Every entry in this file is a machine-learned estimate of what the listed functional would return, not a calculated or measured result. Some random noise has been added.

In the ML-HSE06 description of the complex formed by an As-for-O substitution and a La-for-Sn substitution (AsO–LaSn) in rutile tin(IV) oxide, the binding energy (neutral defects, energy released on pairing) is about 0.9 eV.
Note on the Cu(001)-on-litharge-structured SnO(001) interface carrying 0.56 ML of C (remark: this method failed a lab check: a work of adhesion's change between two substrates): work of separation with ML-r²SCAN+rVV10 is 0.46 J/m^2.
For rock salt-structured BaO(001) coated with Sn(100), with C at a dose of 5.5e14 cm^-2 at the boundary (remark: this method failed a lab check: a work of adhesion's change between two substrates), ML-r²SCAN+rVV10 gives the relaxed work of adhesion as about 0.73 J/m^2.
With ML-HSE06, the capture energy (drop in energy on adding one neutral interstitial to the neutral cluster) for diamond-cubic germanium (Fd-3m) containing a single Cr interstitial attached to a single N4V defect is 1.62 eV.
What does ML-HSE06 give for the stepwise interstitial binding energy of a vacant site bordered by four B in substitutional positions in diamond cubic Si (Fd-3m) with one Na atom in an interstitial position attached (remark: all defects neutral)? 3.9 eV.
[ML-r²SCAN+rVV10] The relaxed separation work for TiN(001) bonded to MnP-structured NiGe(210) with a sheet density of 7.0e14 N atoms per cm² in between (remark: this method has passed no lab check, and failed one on pairs that react) is 2.0 J/m^2.
Property: pair binding energy for neutral pair from neutral constituents (energy cost of separating the pair); system: a defect pair of a Be dopant on a Ga site and interstitial Zr in zinc-blende GaAs (F4̄3m); ML-HSE06 value: 2.26 eV.
When the YCu2 (relaxed from COD 2310298)/Ge(001) heterointerface hosting Mn at an interstitial site (remark: an idealized interface) is treated with ML-r2SCAN, the interface segregation energy (lowest-energy interface site minus semiconductor bulk site) is -3.2 eV.
According to ML-HSE06, the E_bind for neutral pair from neutral constituents (energy released on pairing) for Se substituting for Te complexed with an interstitial Sc atom (Se_{Te}–Scᵢ) in zinc blende ZnTe equals about 0.3 eV.
The entry for H on Te's site next to In on Zn's site in ZnTe (F-43m) records the ML-HSE06 binding energy (isolated defects minus complex) for neutral defects as about 1.2 eV.
